Estimates for ideal, clean interfaces

I-42d AgGaS2(101) on Cmc21 BaMgF4(010) by surrogate r2SCAN+rVV10 → work per unit area to separate the interface into two free surfaces 0.32 J/m^2
Ta(110)–TaSi2(0001) interface by surrogate r2SCAN+rVV10 (remark: this method has passed no lab check, and failed one on pairs that react) → reversible work per unit area to separate the interface into two free surfaces 5.26 J/m^2
H-phase Ti2AlN(0001) with an orthorhombic ScGe(010) overlayer by surrogate r2SCAN+rVV10 → work per unit area to separate the interface into two free surfaces 3.08 J/m^2
monoclinic Ta2O5(100) with a monoclinic TaSb2(10-1) overlayer by surrogate r2SCAN+rVV10 (remark: this method failed a lab check: work of separation) → work per unit area to separate the interface into two free surfaces 0.41 J/m^2
rhombohedral SnSb2Te4(0001) with a B2 SmRh(111) overlayer by surrogate r2SCAN+rVV10 (remark: this method failed a lab check: work of separation) → work per unit area to separate the interface into two free surfaces 2.07 J/m^2
Fd-3m LaRh2(111) on Fddd RuAl2(001) by surrogate r2SCAN+rVV10 (remark: this method failed a lab check: work of separation) → work per unit area to separate the interface into two free surfaces 2.71 J/m^2
body-centered cubic V(100) with a monoclinic Cu6Sn5(110) overlayer by surrogate r2SCAN+rVV10 → work per unit area to separate the interface into two free surfaces 3.44 J/m^2
tetragonal SrHCl(001) with a tetragonal AlGaAs2(100) [zincblende (110)] overlayer by surrogate r2SCAN+rVV10 → work per unit area to separate the interface into two free surfaces 0.2 J/m^2
tetragonal Mo2B(101) with a hexagonal Ti2GaC(0001) overlayer by surrogate r2SCAN+rVV10 → work per unit area to separate the interface into two free surfaces 4.83 J/m^2
K2NiF4-type Ba2ZrS4(001) with a TiSi2(001) [Cmcm] overlayer by surrogate r2SCAN+rVV10 (remark: this method failed a lab check: work of separation) → work per unit area to separate the interface into two free surfaces 0.77 J/m^2
Rh(111)–Co-terminated CoSi(111) interface by surrogate r2SCAN+rVV10 (remark: this method has passed no lab check, and failed one on pairs that react) → reversible work per unit area to separate the interface into two free surfaces 4.25 J/m^2
P4/mmm FePt(001) on C2/c CaGa4O7(110) by surrogate r2SCAN+rVV10 (remark: this method failed a lab check: work of separation) → work per unit area to separate the interface into two free surfaces 2.03 J/m^2
P63/mmc Pt2B(0001) on Fm-3m LaMg3(110) by surrogate r2SCAN+rVV10 → work per unit area to separate the interface into two free surfaces 3.83 J/m^2
RuAl(110)–GaN(11−20) interface by surrogate r2SCAN+rVV10 (remark: this method failed its lab check) → reversible work per unit area to separate the interface into two free surfaces 2.36 J/m^2
Fd-3m LaRh2(100) on P4/mmm FeNi(001) by surrogate r2SCAN+rVV10 → work per unit area to separate the interface into two free surfaces 3.53 J/m^2
cubic HfRu(110) with a delafossite PtCoO2(0001) overlayer by surrogate r2SCAN+rVV10 → work per unit area to separate the interface into two free surfaces 6.25 J/m^2
tetragonal LuPO4(110) with an orthorhombic AlGaN2(100) [wurtzite (11-20)] overlayer by surrogate r2SCAN+rVV10 → work per unit area to separate the interface into two free surfaces 1.18 J/m^2
trigonal MgO2H2(0001) with a hexagonal MoP(10-11) overlayer by surrogate r2SCAN+rVV10 (remark: this method failed a lab check: work of separation) → work per unit area to separate the interface into two free surfaces 0.52 J/m^2
Fd-3m Si(100) on P4/nmm BiOF(001) by surrogate r2SCAN+rVV10 → work per unit area to separate the interface into two free surfaces 0.99 J/m^2
anti-ThCr2Si2-type Gd2BiO2(001) with an α-Ti3SiC2(0001) overlayer by surrogate r2SCAN+rVV10 → work per unit area to separate the interface into two free surfaces 3.48 J/m^2
R-3m NaLuS2(0001) on R-3m GeSb2Te4(0001) by surrogate r2SCAN+rVV10 → work per unit area to separate the interface into two free surfaces 0.4 J/m^2
tetragonal Mo2N(100) with a TaN(10-11) [P-6m2] overlayer by surrogate r2SCAN+rVV10 → work per unit area to separate the interface into two free surfaces 4.04 J/m^2
cubic KMgF3(100) with a monoclinic Te2O5(001) overlayer by surrogate r2SCAN+rVV10 → work per unit area to separate the interface into two free surfaces 0.39 J/m^2
Rh(001)–Y-terminated YB2(0001) interface by surrogate r2SCAN+rVV10 (remark: this method has passed no lab check, and failed one on pairs that react) → reversible work per unit area to separate the interface into two free surfaces 4.73 J/m^2